Estimates, from a fitted model

# ML-estimated lattice constant c [ångströms]; ML-estimated melting point T_m [K]; ML-estimated formation enthalpy [eV/atom]
ScMnS (space group P6₃/mmc, No. 194): 7.23 1901 -1.33
Na2CuCl4H4O2 (space group P42/mnm): 8.13 554 -1.30
Ce₃Ca₂SnF₃ (space group R3, No. 146): 12.48 1551 -2.37
Sb₂Nb₄Ge (space group I4/mcm, No. 140): 5.61 1934 -0.46
LaGa₁.₃₃Si₀.₆₇ (space group I4₁/amd, No. 141): 14.97 1540 -0.72
P₁₀Au₇Cl (space group P3̄1m, No. 162): 9.60 1064 -0.15
La₃Co₁₁B₄ (space group P6/mmm, No. 191): 8.71 1606 -0.29
HfRu₄Sn₆ (space group I4̄2m, No. 121): 9.98 1706 -0.34
CeNiP (space group P6₃/mmc, No. 194): 8.10 1683 -1.25
ZnCuP₂ (space group I4/mmm, No. 139): 12.39 1140 -0.26
BaSm2ZnS5 (space group I4/mcm): 13.54 1655 -2.10
Sr₂Ca₂CoP₂O₂ (space group I4/mmm, No. 139): 16.94 1660 -1.97
NdSb₀.₉Te₁.₁ (space group P4/nmm, No. 129): 9.92 1749 -1.33
Si₀.₅C₀.₅Mn₆N₆ (space group P6/mmm, No. 191): 6.66 1618 -0.48
NdPdAu (space group P6̄2m, No. 189): 5.02 1530 -0.82
Zr6MnI12 (space group R-3): 15.24 1194 -1.05